Q: What does ML-DFT (r2SCAN) give for Sr2AuGe8 (P4/mmm)?
A: The rms Fermi velocity is 7.32 ×10⁵ m/s.

Q: What does ML-r2SCAN+rVV10 give for Ba4Tl5As2 (P2/m, monoclinic)?
A: The rms Fermi velocity is 4.79 ×10⁵ m/s.

Task: estimate the ML-DFT (r2SCAN) result for ScBePdV (F-43m, cubic).
Answer: rms Fermi velocity 3.30 ×10⁵ m/s

Task: estimate the ML-DFT (r2SCAN) result for Zr3CoPt2Se6S2 (C2/c, monoclinic).
Answer: rms Fermi velocity 2.80 ×10⁵ m/s

Task: estimate the ML-DFT (r2SCAN) result for Y2Rh2Ir5 (R-3m, rhombohedral).
Answer: rms Fermi velocity 2.85 ×10⁵ m/s

Task: estimate the ML-DFT (r2SCAN) result for HfFePt14 (P4/mmm, tetragonal).
Answer: rms Fermi velocity 3.65 ×10⁵ m/s

Q: What does ML-r2SCAN+rVV10 give for Sc3Pd7Au2 (Cmmm)?
A: The rms Fermi velocity is 5.82 ×10⁵ m/s.

Task: estimate the ML-DFT (r2SCAN) result for PdZrFe10 (Pmmm).
Answer: rms Fermi velocity 3.87 ×10⁵ m/s

Q: What does ML-DFT (r2SCAN) give for Cr5B2Sb (I4/mcm, tetragonal)?
A: The rms Fermi velocity is 1.69 ×10⁵ m/s.

Task: estimate the ML-DFT (r2SCAN) result for Au6SnAl3 (P21/m, monoclinic).
Answer: rms Fermi velocity 8.2 ×10⁵ m/s

Task: estimate the ML-DFT (r2SCAN) result for Sr3Ca2YAg4Sn12Pd2 (Amm2, orthorhombic).
Answer: rms Fermi velocity 5.71 ×10⁵ m/s

Task: estimate the ML-DFT (r2SCAN) result for Y2Zr3Cu4 (P21/c, monoclinic).
Answer: rms Fermi velocity 1.82 ×10⁵ m/s

Task: estimate the ML-DFT (r2SCAN) result for Al5Cu66AgW (R-3m, rhombohedral).
Answer: rms Fermi velocity 6.10 ×10⁵ m/s

Task: estimate the ML-DFT (r2SCAN) result for ordered Zr2.5Ti0.5Ga2 (P4/mmm, tetragonal).
Answer: rms Fermi velocity 3.35 ×10⁵ m/s

Q: What does ML-DFT (r2SCAN) give for Y4ZrAs5 (I4/m, tetragonal)?
A: The rms Fermi velocity is 6.96 ×10⁵ m/s.

Q: What does ML-DFT (r2SCAN) give for CaY2Mg3 (P4/mmm, tetragonal)?
A: The rms Fermi velocity is 3.92 ×10⁵ m/s.

Q: What does ML-DFT (r2SCAN) give for Ca11InCu2Ag3Rh3Au3 (P3m1, trigonal)?
A: The rms Fermi velocity is 4.36 ×10⁵ m/s.

Task: estimate the ML-DFT (r2SCAN) result for Co2MgNi8 (C2/m, monoclinic).
Answer: rms Fermi velocity 3.49 ×10⁵ m/s

Q: What does ML-DFT (r2SCAN) give for Co5Ni6Pd5Ru4 (Imm2, orthorhombic)?
A: The rms Fermi velocity is 2.91 ×10⁵ m/s.

Task: estimate the ML-DFT (r2SCAN) result for Al8ZnSi5Ag (P4/mmm, tetragonal).
Answer: rms Fermi velocity 9.6 ×10⁵ m/s

Q: What does ML-DFT (r2SCAN) give for AgCuS2 (Pmmm)?
A: The rms Fermi velocity is 5.13 ×10⁵ m/s.

Q: What does ML-DFT (r2SCAN) give for La2Ir4BiAu3 (P-4m2, tetragonal)?
A: The rms Fermi velocity is 3.93 ×10⁵ m/s.

Task: estimate the ML-DFT (r2SCAN) result for KZr4Ag5 (C2221, orthorhombic).
Answer: rms Fermi velocity 3.12 ×10⁵ m/s

Q: What does ML-DFT (r2SCAN) give for LaAg6Al2 (P4/mmm, tetragonal)?
A: The rms Fermi velocity is 6.54 ×10⁵ m/s.

Task: estimate the ML-DFT (r2SCAN) result for Mg4ZnGa (C2/c, monoclinic).
Answer: rms Fermi velocity 7.9 ×10⁵ m/s

Task: estimate the ML-DFT (r2SCAN) result for BaLa3Au2 (C2/m, monoclinic).
Answer: rms Fermi velocity 2.54 ×10⁵ m/s

Task: estimate the ML-r2SCAN+U result for Sr2LaMn3O9 (I-4m2, tetragonal).
Answer: rms Fermi velocity 6.65 ×10⁵ m/s

Task: estimate the ML-DFT (r2SCAN) result for LiMg3Fe2 (C2/m, monoclinic).
Answer: rms Fermi velocity 3.35 ×10⁵ m/s

Task: estimate the ML-DFT (r2SCAN) result for Rb2In3Te2Pd20O36 (Fm-3m, cubic).
Answer: rms Fermi velocity 2.08 ×10⁵ m/s

Q: What does ML-DFT (r2SCAN) give for SrBe4NiBN2 (P63mc, hexagonal)?
A: The rms Fermi velocity is 4.63 ×10⁵ m/s.

Task: estimate the ML-DFT (r2SCAN) result for Si3Pt4In2 (C2/m).
Answer: rms Fermi velocity 7.40 ×10⁵ m/s

Q: What does ML-DFT (r2SCAN) give for Ti6In2Sb (I4/mmm, tetragonal)?
A: The rms Fermi velocity is 1.97 ×10⁵ m/s.